Q: What does ML-HSE give for Ba6Gd2Te3O18 (Immm)?
A: The predicted band gap is 4.71 eV.

Task: estimate the ML-HSE result for a Ba monovacancy (VBa) in barium trisulfide (BaS₃) (No. 113) (remark: further charges may be stable).
Answer: transition level above valence band (0/-1) 0.43 eV

Task: estimate the ML-r²SCAN result for LiRuGe (No. 63).
Answer: plasma frequency 4.48 eV

Q: What does ML-r²SCAN give for the (310) surface of UNa4O8 (C2/c)?
A: The ionization potential is 4.84 eV.

Q: What does ML-r²SCAN with HSE06 band edges give for interstitial Cr in MgAl2SiN4 (I-42m) (in the growth that favours it most) (remark: further charges may be stable)?
A: The formation energy with Fermi level in mid gap is 4.00 eV.

Task: estimate the ML-r²SCAN result for V₂Sb₄Te₂S₂O₁₉ (No. 2).
Answer: mean electron mass 6.3 electron masses

Task: estimate the ML-r²SCAN result for amorphous Fe₈₄B₉Ta₇ alloy (remark: a learned potential made the glass).
Answer: density 8.54 g/cm³

Q: What does ML-r²SCAN+rVV10 give for C2H6N4NaO4P (C2/c)?
A: The hole mass is 9.7 m_e.

Q: What does ML-r²SCAN give for VNi₃BiPt₇ (No. 225)?
A: The plasma frequency is 3.34 eV.

Task: estimate the ML-r²SCAN and r²SCAN+rVV10 result for MgZnNI (No. 62).
Answer: static permittivity 12.1

Q: What does ML-r²SCAN with HSE06's shift give for amorphous Sb61La21P18 oxide (remark: a learned potential made the glass; this method failed a lab check)?
A: The predicted Tauc gap is 3.81 eV.

Task: estimate the ML-r²SCAN result for CuMgBe₂S₄ (No. 121).
Answer: energy of formation -1.00 eV per atom